Estimates from a network trained on simulations (not simulated directly)

When Li3VO4 (space group Pnma) is calculated with ML-r²SCAN, the hole effective mass is 5.9 m₀. When Cs₄ZrO₄ (space group P2₁/c) is calculated with ML-r2SCAN+rVV10, the hole effective mass is 9.4 m₀. We ran ML-r2SCAN+U on Al2CrMoO6 (space group C2/c) and found that its hole effective mass is 9.1 m₀. When Ra₃SiS₅ (space group I4/mcm) is calculated with ML-r2SCAN+rVV10, the hole effective mass is 1.03 m₀. We ran ML-r2SCAN+U on Ba₂CoNbO₆ (space group I4/mmm) and found that its hole effective mass is 1.55 m₀. When Al₂₇As₂₆N (space group P1) is calculated with ML-r²SCAN, the hole effective mass is 0.70 m₀. When SnCe₂Te₄ (space group Pbam) is calculated with ML-r2SCAN+rVV10, the hole effective mass is 3.4 m₀. When LaYCCl₂O₂ (space group P1) is calculated with ML-r²SCAN, the hole effective mass is 6.3 m₀. When MgSc₆Si₂S₁₄ (space group P3) is calculated with ML-r²SCAN, the hole effective mass is 2.24 m₀. When C₁₃H₁₆N₂O₃ (space group P1̄) is calculated with ML-r2SCAN+rVV10, the hole effective mass is 9.4 m₀. We ran ML-r2SCAN+rVV10 on Rb₂KDyBr₆ (space group P2₁/c) and found that its hole effective mass is 11.7 m₀. When CoGaS (space group Pbca) is calculated with ML-r²SCAN, the hole effective mass is 0.86 m₀. When Mg₄PdN₄ (space group P1̄) is calculated with ML-r²SCAN, the hole effective mass is 1.64 m₀. We ran ML-r²SCAN on DySc₂NbAgAuO₈ (space group Pmmn) and found that its hole effective mass is 2.26 m₀. We ran ML-r²SCAN on YScNi2Sb2 (space group Pm) and found that its hole effective mass is 0.38 m₀. When KSrYS₃ (space group C2/m) is calculated with ML-r²SCAN, the hole effective mass is 1.19 m₀. We ran ML-r2SCAN+U on TaVO₅ (space group Pmn2₁) and found that its hole effective mass is 2.92 m₀. We ran ML-r2SCAN+U on Cr₂₃FeO₃₂ (space group P1̄) and found that its hole effective mass is 25.2 m₀. We ran ML-r²SCAN on PdAs₂O₆ (space group P3̄1m) and found that its hole effective mass is 4.7 m₀. When RbNa2Mg2Br7 (space group I4/mmm) is calculated with ML-r2SCAN+rVV10, the hole effective mass is 2.52 m₀. We ran ML-r2SCAN+rVV10 on KAgYBr₅ (space group Pmn2₁) and found that its hole effective mass is 2.50 m₀. We ran ML-r2SCAN, without spin-orbit coupling, averaged at 300 K, over all directions on Zn₈Sn₄Ge₄As₁₂P₃N (space group C2) and found that its mean hole effective mass mh* is 0.34 m₀. When CsGdS₂ (space group R3̄m) is calculated with ML-r2SCAN, averaged at 300 K, over all directions, the mean hole effective mass mh* is 1.14 m₀. We ran ML-r2SCAN+U+rVV10 on Rh₂CrF₅ (space group C2/m) and found that its hole effective mass is 3.2 m₀. When C₁₀H₁₆ClAgN₄S₂ (space group C2/c) is calculated with ML-r2SCAN+rVV10, the hole effective mass is 7.5 m₀. We ran ML-r²SCAN on Li₂CdGeO₄ (space group Pc) and found that its hole effective mass is 3.7 m₀. We ran ML-r²SCAN on Y4Lu2Mo9O36 (space group C2/c) and found that its hole effective mass is 13.9 m₀. We ran ML-r²SCAN on InAlSnO₅ (space group C2/m) and found that its hole effective mass is 3.02 m₀. When BaZn₃InAsSe₆ (space group Pnnm) is calculated with ML-r2SCAN+rVV10, the hole effective mass is 0.91 m₀. When KV₃Si₆O₁₇ (space group C2/m) is calculated with ML-r2SCAN+U, the hole effective mass is 18.7 m₀. We ran ML-r²SCAN on KSn(CN)₃ (space group P2₁/c) and found that its hole effective mass is 1.55 m₀. We ran ML-r²SCAN on BaGeB2Se6 (space group P1) and found that its hole effective mass is 1.34 m₀.